Output of a DFT surrogate for possibly hypothetical materials (not calculations):

PdNiMo (space group Pmmn) by ML-r²SCAN → resistivity at 300 K 15.7 μΩ cm
Au₂₁Cu₈Al₁₀ (space group P1) by ML-PBEsol → resistivity at 300 K 16.0 μΩ cm
Ni₅Hf (space group Cmmm) by ML-PBEsol → resistivity at 300 K 13.1 μΩ cm
Zn₂IrTi (space group P2₁/m) by ML-r²SCAN → resistivity at 300 K 31.9 μΩ cm
Al₁₅Pa₂Si₇C₁₆ (space group Cmc2₁) by ML-r²SCAN → resistivity at 300 K 62 μΩ cm
VNi4Pd3 (space group I4/mmm) by ML-r²SCAN → resistivity at 300 K 19.7 μΩ cm
GaIr (space group Pm3̄m) by ML-PBEsol with spin–orbit coupling → resistivity at 300 K 11.6 μΩ cm
GaAu₃Sr₃ (space group C2/m) by ML-r²SCAN → resistivity at 300 K 60 μΩ cm